Approximate values from a learned model for possibly hypothetical materials (not simulated directly):

We ran ML-HSE06 on Cd_i in Cd2ZnTe3 in #44 (remark: further charges may be stable) and found that its transition level above valence band (+1/0) is 1.42 eV.

When Al_Sn in Tl2USnS4 in #10 is calculated with ML-r2SCAN+rVV10 with HSE06 band edges (remark: further charges may be stable), the transition level above valence band (+1/0) is 0.94 eV.

When H_i in ordered Mg0.25Hg0.75Se in #215 is calculated with ML-DD-RSH-CAM (remark: further charges may be stable), the transition level above valence band (+1/0) is 1.05 eV.

When Dy_Ca in Ca2MgBi2 in #36 is calculated with ML-r2SCAN with HSE06 band edges (remark: further charges may be stable; 4f levels left out), the transition level above valence band (+1/0) is 0.83 eV.

We ran ML-HSE06 on Zn_Mg in Mg2ZnSe2S in #4 (remark: further charges may be stable) and found that its transition level above valence band (+1/0) is 0.01 eV.

When S_F in KMgF3 in #221 is calculated with ML-r2SCAN with HSE06 band edges (remark: further charges may be stable), the transition level above valence band (+1/0) is 2.87 eV.

We ran ML-HSE06 on Sb_i in ordered AlSb0.25P0.75 in #38 (remark: further charges may be stable) and found that its transition level above valence band (+1/0) is 0.84 eV.

We ran ML-r2SCAN with HSE06 band edges on Sm_Cd in CdGa4P4S in #160 (remark: further charges may be stable; 4f levels left out) and found that its transition level above valence band (+1/0) is 2.22 eV.

When In_Cd in ordered Cd0.5Zn0.5O in #33 is calculated with ML-r2SCAN with HSE06 band edges (remark: further charges may be stable), the transition level above valence band (+1/0) is 1.57 eV.

When Sc_Li in LiScSe2 in #122 is calculated with ML-HSE06 (remark: further charges may be stable), the transition level above valence band (+1/0) is 2.84 eV.

When Zn_Sc in Sc2S3 in #12 is calculated with ML-r2SCAN with HSE06 band edges (remark: further charges may be stable), the transition level above valence band (+1/0) is 0.20 eV.

We ran ML-DD-RSH-CAM on N_O in Ba2Mg(BO3)2 in #166 (remark: further charges may be stable) and found that its transition level above valence band (+1/0) is 2.02 eV.

When Se_i in CdV2Se6 in #12 is calculated with ML-HSE06 (remark: further charges may be stable), the transition level above valence band (+1/0) is 0.30 eV.

When F_Se in As2SeS2 in #14 is calculated with ML-r2SCAN+rVV10 with HSE06 band edges (remark: further charges may be stable), the transition level above valence band (+1/0) is 1.08 eV.

When Fe_Na in NaPbB5O9 in #14 is calculated with ML-r2SCAN with HSE06 band edges (remark: further charges may be stable), the transition level above valence band (+1/0) is 4.29 eV.

When Sr_Ag in AgAlS2 in #122 is calculated with ML-HSE06 (remark: further charges may be stable), the transition level above valence band (+1/0) is 3.15 eV.